Every entry in this file is a machine-learned estimate of what the listed functional would return, not a calculated or measured result. Some random noise has been added.

For an interface holding 2.8 atoms of C per square nanometre between Sn(100) and FeB-type HfSi(210) (remark: this method has passed no lab check, and failed one on pairs that react), we find the ML-r2SCAN+rVV10 work of separation after relaxation to be 1.52 J/m².
The value we adopt for the ML-r2SCAN work of adhesion (energy per area to part the interface into relaxed surfaces, leaving the impurity where the energy is lower) of Au(001) on rutile-type IrO2(100) with 2.4e14 atoms/cm² of Zr between them (remark: not checked against measurements) is 1.0 J/m2.
In ML-r2SCAN+rVV10, the interfacial work of separation (both surfaces relaxed, impurity retained by the one that binds it more strongly) associated with the Cr(110)/Ta2C(0001) (anti-CdI2 structure) junction incorporating H at 7.6 atoms per nm² (remark: this method has passed no lab check, and failed one on pairs that react) is about 4.1 J/m2.
Result for the interface between Ni(111) and Pt-ended delafossite-type PtCoO2(0001) containing 10.4 atoms/nm² of Cr (remark: this method has passed no lab check, and failed one on pairs that react), ML-r2SCAN+rVV10 level, relaxed work of separation (impurity left on the energetically preferred surface): 4.8 J/m2.
Based on ML-r2SCAN, the work of separation after relaxation for a layer of CuAu(101) on a substrate of Si-ended La2SiO5(010) (X1 oxyorthosilicate structure) with a sheet density of 1.3e15 Cl atoms per cm² sandwiched between them (remark: not checked against measurements) is estimated at 0.14 J/m².
The interfacial work of separation (both surfaces relaxed, impurity retained by the one that binds it more strongly) that ML-r2SCAN+rVV10 assigns to the Ti(0001)/WC-ended W2C(110) (ζ-Fe2N structure) interface with 6.3e14 atoms/cm² of Zr (remark: this method has passed no lab check, and failed one on pairs that react) is 3.9 J/m2.
In the case of an overlayer of Li(110) on AlN(11-20) (wurtzite structure) with 0.33 ML of F at the buried interface (remark: not checked against measurements), the interfacial work of separation from ML-r2SCAN is 1.5 J/m².
Applied to CuAl2-type Ni2B(101) coated with TiN(001), with 0.39 ML of Si at the boundary (remark: not checked against measurements), ML-r2SCAN gives the relaxed separation work (lower of the values for leaving the impurity on the film or on the substrate) as 0.4 J/m².
Entry for an overlayer of Cr(110) on baddeleyite-type HfO2(111) with Cl at 14.4 atoms per nm² at the buried interface (remark: not checked against measurements): ML-r2SCAN relaxed work of separation = about 0.24 J/m2.
For Cu(111) on MoO2(100) (tugarinovite structure) with 2.4 atoms/nm² of B between them (remark: not checked against measurements), the relaxed separation work (lower of the values for leaving the impurity on the film or on the substrate) at the ML-r2SCAN level of theory is about 1.10 J/m2.
Q: What is the ML-r2SCAN+rVV10 interfacial work of separation (both surfaces relaxed, impurity retained by the one that binds it more strongly) for BeAl2O4(100) (olivine structure) coated with Ag(001), with 3.1 atoms of S per square nanometre at the boundary (remark: this method failed a lab check: a work of adhesion's change between two substrates)? A: about 1.29 J/m2.
At the ML-r2SCAN level, the interfacial work of separation (both surfaces relaxed, impurity retained by the one that binds it more strongly) for an interface holding Zr at an areal density of 2.9 nm^-2 between Sb(0001) and Ti-ended 211 MAX-type Ti2SnC(0001) (remark: not checked against measurements) is about 3.4 J/m2.
For the relaxed work of separation (cost per unit area of detaching the film, with the impurity on the more favourable face) for W(110) on quartz-type SiO2(0001) with Cr impurities at 3.6e14 cm⁻² between them (remark: not checked against measurements), the ML-r2SCAN value is 0.3 J/m².
Result for an overlayer of Cu(111) on cuprite-type Cu2O(111) with S at 14.0 atoms per nm² at the buried interface (remark: not checked against measurements), ML-r2SCAN level, interfacial work of separation: 0.5 J/m².
For K(110) deposited over 2.00 ML of B on Ta-ended TaN(0001) (tungsten carbide structure) (remark: this method has passed no lab check, and failed one on pairs that react), the ML-r2SCAN+rVV10 relaxed separation energy per unit area is about 1.4 J/m2.
System: the NiAl(110)-on-Ta2C(01-12) (anti-CdI2 structure) interface carrying 5.9 Mg atoms per square nanometre (remark: this method has passed no lab check, and failed one on pairs that react); functional: ML-r2SCAN+rVV10; film-substrate work of separation (including relaxation, with the impurity remaining on the surface where it is more stable): 2.1 J/m2.
